Throughout this document, values are a machine-learned model's estimates of what the named functional would produce, not calculations or measurements. Some random noise has been added.

The table lists the ML-estimated HSE06 defect-pair binding energy (all species neutral, positive for attraction) for a complex of a single Ag interstitial and substitutional As on the O site at nearest-neighbour separation in α-Al2O3 as 5.5 eV.
Evaluating the binding energy (energy released when two neutral defects form a neutral pair) for ZnS containing a single Ca atom replacing Zn and Se on the S sublattice as nearest neighbours with ML-estimated HSE06 gives about 0.11 eV.
Applied to C substituting for As directly beside substitutional Se on the As site in InGaAs2 (P-4m2), ML-estimated HSE06 gives the binding energy (separated minus paired, all defects neutral) as about 0.8 eV.
The ML-estimated r2SCAN+rVV10 prediction for the relaxed work of separation (impurity left on the energetically preferred surface) of Bi(0001) on Ti-ended aluminium diboride-type TiB2(0001) with N at an areal density of 7.9 nm^-2 where the two meet (remark: this method has passed no lab check, and failed one on pairs that react) is 0.8 J/m2.
Entry for a substitutional S atom placed at the Y3Si5-on-Ge(110) interface (remark: an idealized interface): ML-estimated r2SCAN bulk-to-interface transfer energy (dopant energy at the best interface site minus that in the semiconductor) = about -2.2 eV.
ML-estimated r2SCAN | the Ta2Ni/Si(001) heterointerface hosting an extra vanadium atom between lattice sites (remark: an idealized interface) | interface segregation energy (lowest-energy interface site minus semiconductor bulk site) | -1.7 eV
ML-estimated r2SCAN energy of segregation (dopant at the optimal interface site minus dopant in the semiconductor) for the As-on-Si substitution at the interface between ErAs and Si(001) (remark: an idealized interface): -1.0 eV.
Note that the ML-estimated r2SCAN segregation energy (minimum dopant energy over interface sites minus its energy within the semiconductor) for Hf2Si on SiGe(001) with Al on a host lattice site at the interface (remark: an idealized interface) is -1.3 eV.
For the Ir(111)-on-rutile-type RuO2(110) interface carrying O at 11.5 atoms per nm² (remark: this method has passed no lab check, and failed one on pairs that react), the ML-estimated r2SCAN+rVV10 relaxed adhesion energy (work per area to split the interface, minimized over which surface keeps the impurity) is about 0.6 J/m2.
